Formula & Symmetry & System & Functional & Remark & Result \\
\hline
La–Hf–O glass (32.6 at.% La, 6.2 at.% Hf and 61.2 at.% O) & - & - & ML-DFT-r2SCAN & a learned potential made the glass & DC dielectric constant 25.9 \\
largely disordered La$_{3}$Ni on amorphous ZrO$_{2}$, with 4.5 O/nm² at the interface & - & - & ML-DFT-r2SCAN & a learned potential made the glass; this method failed a lab check & effective work function (EWF) 3.46 eV \\
Ga–In–Sn–O glass (22.1 at.% Ga, 14.6 at.% In, 2.8 at.% Sn and 60.6 at.% O) & - & - & ML-r²SCAN+rVV10 & a learned potential made the glass & elastic modulus 116 GPa \\
double-layer Sr$_{2}$CuO$_{2}$Br$_{2}$ & - & - & ML-r²SCAN+rVV10 & this method failed a lab check & W$_{sep}$ 0.297 J m-2 \\
rhombohedral NbSr$_{3}$LiO$_{6}$ & R-3c & (01-15) facet, from the bulk band edges & ML-DFT-r2SCAN & - & ionisation energy 4.58 eV \\
tetragonal Ir$_{2}$LaSi$_{2}$ & I4$_{1}$/amd & neutral $\mathrm{V_{Si}}$, at the Si-rich extreme & ML-DFT-r2SCAN & - & formation energy E$_{f}$ 2.79 eV \\
trigonal Hf$_{2}$PGaO$_{4}$ & P-3m1 & - & ML-r²SCAN+U & - & shear elastic modulus 93 GPa \\
MnGe & P63/mmc & (10-14) surface & ML-RPBE & - & E$_{ad}$ of C using RPBE 2.97 eV \\
tetragonal Nb$_{3}$Ba$_{4}$O$_{10}$ & I4/mmm & (1 1 4) facet & ML-DFT-r2SCAN & - & surface energy γ 1.10 J m-2 \\
rhombohedral CdB$_{4}$As$_{4}$S & R3m & $\mathrm{V_{S}}$ & an ML model of the study of a defect (r²SCAN+rVV10, against HSE06's band edges) & further charges may be stable & ΔE$_{f}$ of the defect at midgap under optimal growth conditions for its formation 0.92 eV \\
Nb3Sb & Pm-3n & (210) surface & ML-r²SCAN+rVV10 & - & E$_{vac}$ − E$_{F}$ 4.12 eV \\
Sr4Ti3V2O15 & R-3m & - & ML-DFT-r2SCAN & - & ε$_{elec}$ from r2SCAN 6.03 \\
CaYO2(O2) & Cm & - & ML-r²SCAN and HSE06 & - & clamped-ion dielectric permittivity ε(∞) 3.30 \\
AlN (10-10) contacted by Lu$_{3}$Si$_{5}$ & - & - & ML-r²SCAN with HSE06 band edges & this method failed a lab check & Schottky barrier to the conduction band 2.35 eV \\
ScPdAl3 & Pnma & (100) surface & ML-RPBE & - & E$_{ad}$ of H using RPBE -0.51 eV \\
rhombohedral MgSbO$_{3}$ & R3 & - & ML-r²SCANh & - & static k value 17.0 \\